# Machine-learning estimates (not calculations)

Q: What does ML-r2SCAN+rVV10 with HSE06 band edges give for monoclinic Ta₂O₅(110) covered by monoclinic Pt₆Si₅(001) (remark: this method failed a lab check)?
A: The E_c − E_F at the interface is 0.99 eV.

Q: What does ML-r²SCAN give for V3Pt on β-Ga2O3(100)?
A: The areal energy density of the interface is 0.27 J m-2.

Q: What does ML-r2SCAN+rVV10 give for cubic FeNi₃(110) on orthorhombic TiSi(110), fit 4 (remark: this method failed a lab check)?
A: The interfacial work of separation is 4.16 J m-2.

Q: What does ML-HSE give for Ge on P's site in SiP2 (space group Pbam) (remark: further charges may be stable)?
A: The ε(0/−) − E_v is 0.91 eV.

Task: estimate the ML-DD-RSH-CAM result for Fᵢ in Sr₂SbNF₄ (space group P1̄, no. 2) (remark: further charges may be stable).
Answer: ε(0/−) − E_v 2.03 eV

Q: What does ML-r2SCAN+rVV10 give for glassy S₀.₄₅Te₀.₃₁Ge₀.₂₄ (remark: a learned potential made the glass)?
A: The Young's modulus of elasticity is 16.7 GPa.

Task: estimate the ML-r²SCAN result for AlSb(001) covered by WGe₂.
Answer: areal energy density of the interface 1.27 J m-2

Task: estimate the ML-r²SCAN result for V_Mn× in Ni₂GaMnLuSb₆ (space group Amm2, no. 38) (Mn-rich conditions).
Answer: defect formation energy 0.60 eV

Task: estimate the ML-HSE06 + SOC result for the junction between Ga₀.₆₂₅In₀.₃₇₅N and Ga₀.₆₂₅Al₀.₃₇₅N, strained to GaN (0001) (remark: this method failed a lab check).
Answer: conduction band lineup (second layer measured from the first layer) 1.37 eV

Task: estimate the ML-r2SCAN+rVV10 result for the (112) facet of MgI₂ (space group Ibam, no. 72).
Answer: IP 6.71 eV

Q: What does ML-r2SCAN+rVV10 give for VOF₃ (space group Cmc2₁, no. 36)?
A: The m_h is 8.6 m₀.

Q: What does ML-r2SCAN+U give for ZrMoO4 (space group C2/m) (remark: without LO-TO splitting)?
A: The ω_max(Γ) is 771 cm-1.

Q: What does ML-r²SCAN give for a film of TcTi on a-ZrO₂ (remark: a learned potential made the glass; this method failed a lab check)?
A: The metal gate effective work function is 3.96 eV.

Q: What does ML-r2SCAN+rVV10 give for O4H12Cl4FeN (space group Pma2)?
A: The electron band mass is 34 m₀.

Task: estimate the ML-r²SCAN result for Bi₂Pd₅Ca (space group Immm, no. 71).
Answer: bulk modulus B_0 93 GPa

Task: estimate the ML-r2SCAN+rVV10 with HSE06 band edges result for orthorhombic Ag₃PSe₄(110) covered by cubic CoSi₂(110) (remark: this method failed a lab check).
Answer: E_c − E_F at the interface 0.74 eV